IrTe6I3 (space group R-3c, No. 167), (11-26) surface by ML-r2SCAN+rVV10 => ionization energy 5.51 eV
Mg3Ti3O8 (space group C2/m), (20-1) surface, from the bulk band edges by ML-HSE06 => ionization energy 3.82 eV
ordered Ba1.5Ca0.5Si (space group Ibam, No. 72), As_Si defect by ML-r2SCAN with HSE06 band edges (remark: further charges may be stable) => transition level above valence band (+1/0) 0.33 eV
KAlTe2 (space group C2, No. 5) by ML-r2SCAN+rVV10 => bulk modulus 18.7 GPa